Surrogate-model predictions

{"formula": "hafnon (HfSiO4)", "case": "1NN complex of substitutional Si on the Hf site with one Te atom in place of a host O atom", "xc": "surrogate HSE06", "pair binding energy at total charge +4 [eV]": 3.02}
{"formula": "wurtzite GaN", "case": "C_i-N_i pair", "xc": "surrogate HSE06", "equilibrium binding energy at the valence band's top [eV]": 0.25}
{"formula": "cubic GaAs", "case": "Cd_Ga-Fe_Ga complex", "xc": "estimated HSE06", "binding energy (positive if they attract) (Cd_Ga(-1) + Fe_Ga(0) + h⁺ → Cd_Ga–Fe_Ga(0)) [eV]": 0.21}
{"formula": "β-Ga2O3", "case": "substitutional molybdenum on the gallium sublattice paired with sulfur replacing an oxygen atom", "xc": "surrogate HSE06", "neutral complex dissociation energy [eV]": 0.06}
{"formula": "quartz-type GeO2", "case": "nearest-neighbor pair of an extra, interstitial Ni atom and the Ge vacancy", "xc": "ML-predicted HSE06", "binding energy of the 0 complex [eV]": 3.8}
{"formula": "4H-SiC", "case": "Au at a site normally held by Si as a nearest neighbour of N occupying one Si site", "xc": "ML-predicted HSE06", "binding energy at E_F = the valence band's top [eV]": 0.67}
{"formula": "bulk 2H-WS2", "case": "complex of substitutional Sr on the W site and the Hf_W substitutional defect at nearest-neighbour separation", "xc": "ML-estimated HSE06", "binding energy (positive if they attract) (Hf_W(-1) + Sr_W(-1) → Hf_W–Sr_W(-2)) [eV]": 0.5}
{"formula": "zinc-blende BAs", "case": "1NN complex of N occupying one As site with an extra H atom between lattice sites", "xc": "ML-predicted HSE06", "binding energy (Fermi level at the conduction band's bottom) [eV]": 1.47}
{"formula": "zinc-blende CdTe", "case": "Hf substituting for Cd next to one W atom in place of a host Cd atom", "xc": "surrogate HSE06", "binding energy (positive if they attract) (Hf_Cd(+2) + W_Cd(0) → Hf_Cd–W_Cd(+2)) [eV]": 0.22}
{"formula": "zinc-blende ZnTe", "case": "Ni at a site normally held by Zn and F substituting for Te on neighbouring sites", "xc": "ML-estimated HSE06", "complex binding energy for total charge 0 [eV]": 0.77}
{"formula": "3C-GaP", "case": "Lu_Ga-Sr_Ga complex", "xc": "surrogate HSE06", "neutral complex dissociation energy [eV]": 0.05}
{"formula": "anatase TiO2", "case": "C_Ti-Zr_Ti pair", "xc": "estimated HSE06", "binding energy associated with C_Ti(0) + Zr_Ti(0) → C_Ti–Zr_Ti(0) [eV]": 0.13}